Estimates for ideal, clean interfaces

Task: estimate the ML-predicted r2SCAN+rVV10 result for hexagonal Co(10-11)/zircon-type CaCrO4(101) (remark: this method failed a lab check: work of separation).
Answer: ideal work of separation (W_sep) 1.7 J/m²

Q: What does ML-predicted r2SCAN+rVV10 give for P6/mmm LaZn5(0001) on Pm-3m Cu3Au(111)?
A: The ideal work of separation (W_sep) is 3 J/m².

Q: What does ML-predicted r2SCAN+rVV10 give for tetragonal CuAu(101)/L10 NbIr(101)?
A: The ideal work of separation (W_sep) is 3.4 J/m².

Task: estimate the ML-predicted r2SCAN+rVV10 result for Pm-3m PrCd(110) on I-42d CuInS2(110) (remark: this method failed a lab check: work of separation).
Answer: ideal work of separation (W_sep) 2 J/m²

Task: estimate the ML-predicted r2SCAN+rVV10 result for cubic CsH(100)/rock-salt MgO(100).
Answer: ideal work of separation (W_sep) 0.3 J/m²

Task: estimate the ML-predicted r2SCAN+rVV10 result for Fm-3m Co2FeAl(110) on P63/mmc Ti2GaN(0001).
Answer: ideal work of separation (W_sep) 5.1 J/m²

Task: estimate the ML-predicted r2SCAN+rVV10 result for cubic V3Sb(100)/orthorhombic Cs2P3(001) (remark: this method failed a lab check: work of separation).
Answer: ideal work of separation (W_sep) 1 J/m²

Q: What does ML-predicted r2SCAN+rVV10 give for tetragonal Zr2Si(001)/CrB-type TaB(010)?
A: The ideal work of separation (W_sep) is 5.3 J/m².

Task: estimate the ML-predicted r2SCAN+rVV10 result for tetragonal TiSb2(101)/tetragonal MgF2(110) (remark: this method failed a lab check: work of separation).
Answer: ideal work of separation (W_sep) 0.5 J/m²

Q: What does ML-predicted r2SCAN+rVV10 give for the ZrC(001) (rock salt structure)–Ag(111) interface (remark: this method has passed no lab check, and failed one on pairs that react)?
A: The separation work is 1.6 J/m².

Task: estimate the ML-predicted r2SCAN+rVV10 result for TaN(10-11) (P-62m)/orthorhombic KAuO2(001) (remark: this method failed a lab check: work of separation).
Answer: ideal work of separation (W_sep) 0.4 J/m²

Q: What does ML-predicted r2SCAN+rVV10 give for the YSi(111) (CrB structure)–Sc(0001) interface (remark: this method has passed no lab check, and failed one on pairs that react)?
A: The separation work is 2.5 J/m².

Task: estimate the ML-predicted r2SCAN+rVV10 result for cubic FeNi3(111)/tetragonal PbTiO3(100) (remark: this method failed a lab check: work of separation).
Answer: ideal work of separation (W_sep) 1.7 J/m²

Q: What does ML-predicted r2SCAN+rVV10 give for cubic LaB6(111)/hexagonal AuSn(0001)?
A: The ideal work of separation (W_sep) is 1.5 J/m².

Q: What does ML-predicted r2SCAN+rVV10 give for Fm-3m RbI(110) on Fm-3m Rb2PbCl6(100)?
A: The ideal work of separation (W_sep) is 0.2 J/m².

Task: estimate the ML-predicted r2SCAN+rVV10 result for orthorhombic BaCl2(100)/cubic ScN(100).
Answer: ideal work of separation (W_sep) 0.4 J/m²